{"formula": "tetragonal EuMn4Al8", "sg": "I4/mmm, #139", "xc": "ML-r²SCAN", "intraband plasma frequency [eV]": 2.64}
{"formula": "bilayer NiGeSe3", "xc": "ML-r2SCAN+rVV10", "remark": "this method failed a lab check", "separation energy per unit area [J m⁻²]": 0.296}
{"formula": "cubic NaCa3SiS3", "sg": "I-43m, #217", "xc": "ML-r²SCAN", "optical dielectric constant": 5.30}
{"formula": "cubic Fe2TiSi", "sg": "Fm-3m, #225", "case": "Si and Ti on each other's sites, charge: 0", "xc": "ML-r²SCAN", "total energy change on exchanging the positions of two nearby atoms [eV]": 2.85}
{"formula": "hexagonal Ni2SnTe", "sg": "P-6m2, #187", "xc": "ML-HSE06", "estimated Eg [eV]": 0.00}
{"formula": "MgSeO4", "sg": "Pnma", "case": "Al on Mg's site", "xc": "ML-DD-RSH-CAM", "remark": "further charges may be stable", "(0/+) charge transition level above the VBM [eV]": 6.02}
{"formula": "triclinic Ba3Ra3Sn2Te2S6", "sg": "P-1, #2", "xc": "ML-HSE06", "estimated Eg [eV]": 2.13}
{"formula": "monoclinic Ni2Ir2Cu", "sg": "C2/m, #12", "case": "Ni and Ir on each other's sites, charge: 0", "xc": "ML-r²SCAN", "total energy change on exchanging the positions of two nearby atoms [eV]": -0.23}
{"formula": "tetragonal AgIn5Se4S4", "sg": "P-42m, #111", "xc": "ML-DD-r2SCANH with spin-orbit coupling", "estimated Eg [eV]": 1.56}
{"formula": "BaRaNdAlO5", "sg": "P21", "xc": "ML-r²SCAN", "high-frequency dielectric constant ε∞ (r2SCAN)": 3.84}
{"formula": "tetragonal Nb4OMg2(100) surface", "sg": "I4/mmm, #139", "xc": "an ML model of the study of adsorption in HSE06 (starting from r2SCAN's structures)", "ΔE_H* (HSE06) [eV]": -0.99}
{"formula": "monoclinic Y3BiO6", "sg": "P2/m, #10", "xc": "ML-r²SCAN", "isotopically pure average lattice thermal conductivity at 300 K (r2SCAN, BTE) [W/m-K]": 2.99}
{"formula": "CaCdHf2O6", "sg": "P21/m", "xc": "ML-r²SCAN", "estimated Eg [eV]": 3.92}
{"formula": "orthorhombic perovskite-structured LaScO3(100)/Co(0001) interface", "xc": "ML-r2SCAN+rVV10", "remark": "this method failed a lab check", "interface separation energy [J m⁻²]": 1.52}
{"formula": "β-NaFeO2-structured LiGaO2(010)/Cu(111) interface", "xc": "ML-r2SCAN+rVV10 with HSE06 band edges", "n-SBH [eV]": 1.77}
{"formula": "trigonal La2MgZrO6", "sg": "P321, #150", "xc": "ML-r2SCANh", "remark": "without LO-TO splitting", "highest optical phonon frequency at Γ [cm⁻¹]": 705}
{"formula": "cubic tungsten", "sg": "Pm-3n, #223", "case": "dilute Sc solute", "xc": "ML-r²SCAN", "solution enthalpy referenced to the pure solute element [eV]": 0.52}
{"formula": "Cu2AuGaTe4", "sg": "I-42m", "case": "(102) surface", "xc": "ML-r2SCAN+rVV10", "surface energy [J m⁻²]": 0.46}
{"formula": "monoclinic La3GaCoCu2O8", "sg": "P21, #4", "case": "Co and Ga on each other's sites, charge: 0", "xc": "ML-r²SCAN", "total energy change on exchanging the positions of two nearby atoms [eV]": 0.56}
{"formula": "monoclinic Al10Ga3Si15Sn2W15(001) surface", "sg": "C2/m, #12", "xc": "ML-r²SCAN", "surface energy [J m⁻²]": 1.23}
{"formula": "monoclinic NbIBr2Cl(10-1) surface", "sg": "C2/m, #12", "xc": "ML-r2SCAN+rVV10", "surface energy [J m⁻²]": 0.16}
{"formula": "tetragonal Ca5Ag2Ir5Au3", "sg": "P4/nmm, #129", "xc": "ML-r2SCAN+rVV10", "intraband plasma frequency [eV]": 3.27}
{"formula": "K4Ni3Pd3Nb2O16", "sg": "C2/m", "xc": "ML-r2SCAN+U", "G [GPa]": 41.2}
{"formula": "monolayer BiOBr on PdBi2", "xc": "ML-r2SCAN+rVV10", "rigid work of separation [J m⁻²]": 0.28}